# Surrogate-model predictions for possibly hypothetical materials

As1 Ba2 Fe1 O6 (C2/m) was studied in ML-r2SCAN+U, where its VB1–VB2 splitting in the spin channel of the VBM equals 0.07 eV. Within ML-r2SCAN shifted to the HSE06 gap + SOC, francium cesium fluoride (Fr$_3$CsF$_4$) (Cmmm) is found to have a direct absorption edge (α = 10 μm⁻¹) of 7.4 eV. Within ML-r2SCAN+rVV10, rubidium lithium europium chloride (Rb$_2$LiEuCl$_6$) (Fm$\bar{3}$m) is found to have a VB1–VB2 splitting in the spin channel of the VBM of 0.01 eV. The (130) facet of rubidium silver zirconium sulfide (RbAgZrS$_3$) (Cmcm) (from the bulk band edges) was studied in ML-HSE06, where its CBM depth below vacuum equals 3.1 eV. In$_6$S$_7$(001) [P2$_1$/m] with a MgO(100) [Fm$\bar{3}$m] overlayer was studied in ML-r2SCAN+rVV10, where its shortest nearest-neighbor distance across the interface equals 2.7 Å. MgGaSe (C2) was studied in ML-r²SCAN, where its r2SCAN band gap without spin-orbit coupling equals 0.7 eV. HfZrRhZn (P4mm) was studied in ML-r²SCAN, where its σ$_{abs}$/V for a small spherical nanoparticle in water at λ = 400–700 nm equals 17 μm²/μm³. Within ML-r²SCAN, Cr4GaSi (P4/mcc) is found to have an optical dielectric constant (imaginary part, 633 nm) of 23. Within ML-r²SCAN, Sr6FeAs5 (P63/mcm) is found to have an E(next same-spin CB) − E(lowest CB) of 0.0 eV. Within ML-HSE06, C10H18P2Sn (C2/c) is found to have a bandgap calculated with spin–orbit coupling (SOC) of 3.1 eV. The neutral $\mathrm{v_{N}}$ defect in nickel zirconium nitride (NiZrN$_2$) (I4/mcm) was studied in ML-r²SCAN, where its change in net magnetic moment per vacancy equals 0.01 Bohr magnetons. intermetallic LaPdPtGa (P$\bar{3}$m1) was studied in ML-r²SCAN, where its σ$_{abs}$/V for a small spherical nanoparticle in water at λ = 700–1350 nm equals 6.2 μm²/μm³. Within ML-r2SCAN+rVV10, Li8TiRu3Br6Cl18 (P-31m) is found to have an electron effective mass in the ab plane of 13 m_e. CrMnRh4Zn2 (P4/mmm) was studied in ML-r²SCAN, where its magnetic moment equals 0.00 μ_B/atom. intermetallic BaRhIn$_2$ (Cmcm) was studied in ML-r²SCAN, where its transverse elastic wave velocity v$_t$ equals 1.8 km s⁻¹. Ti5MnAl2 (I4/mmm) was studied in ML-r²SCAN, where its ρ × λ (best axis) equals 17 ×10⁻¹⁶ Ω m².